Estimates, from a fitted model

Columns: ML-estimated enthalpy of formation [eV/atom]; ML-estimated Debye temperature [K]
ErC2SF3, -2.1 238
Mn$_{2.95}$Fe$_{0.05}$Sn$_2$, -0.09 311
Li4GaPO6, -2.6 597
La$_3$Rh, -0.47 139
PtSe$_2$O$_7$ (No. 14), -0.70 263
IrTl12, 0.04 92.6
MnTl$_3$, 0.07 112
Ba$_5$Sb$_8$, -0.9 183